Machine-learning estimates.

compound  symmetry  theory  mean interband ε2 from 800 to 2500 nm
SrAg3  C2/m  ML-r2SCAN+rVV10  32.8
Ta5Hf4Mn  P4/mmm  ML-r²SCAN  44.3
HfZrCo2  Cmcm  ML-r²SCAN  29.0
Nb4Ga8Pd3Rh  P6/mmm  ML-r²SCAN  37.4
NbNi4Ca3  P4/mmm  ML-r²SCAN  39.6
Bi5Pd2Ga2  P-1  ML-r²SCAN  56.4
NbPd5Zn6  Cmmm  ML-r²SCAN  43.9
LiTh2GeSeS  Pmm2  ML-r2SCAN+rVV10  12.8
Ta4Co3  P6/mmm  ML-r²SCAN  58.1
Rh4PdZn8  Pmm2  ML-r²SCAN  31.7
CaMn4N  P6/mmm  ML-r²SCAN  23.6
K3Y2HfS6  C2/m  ML-r²SCAN  1.1
O-phase Ti2NbAl  -  ML-r²SCAN  45.3
Sr2Mg2Pt  C2/c  ML-r²SCAN  35.1
Zr2RuIrN  P4/mmm  ML-r²SCAN  36.2
La2Pd4InGa  P-3m1  ML-r²SCAN  27.6
Sr5Ga2Al3Sn  P-6m2  ML-r²SCAN  22.0
Pb3Ga2Mg4  P-62m  ML-r²SCAN  54.6
ScLa3Zn2  P4mm  ML-r²SCAN  41.9
In7Rh  I4/m  ML-r²SCAN  65.2
CaCu6Ga6  Immm  ML-r²SCAN  50.8
CaMg6In4  P63/mmc  ML-r²SCAN  59.8
HfZr2Cr2CuAl3  Amm2  ML-r²SCAN  36.3
Y3Mn5Al2Co8  R-3m  ML-r²SCAN  42.2
Sc4RhCoCu2  R-3m  ML-r²SCAN  31.2
Ba4Sr3Re2MoO15  I4/mmm  ML-r²SCAN  2.7
Y6Ge23C  Fm-3m  ML-r²SCAN  45.1
Ta3AuN  Cmcm  ML-r²SCAN  38.0
Ni2PdIr3  Pca21  ML-r²SCAN  94.8
InCo5Sb5Pt4S  R-3m  ML-r²SCAN  29.9
PrIr2Si2  P4/nmm  ML-r²SCAN  31.1
TaPt4  I4/m  ML-r²SCAN  42.7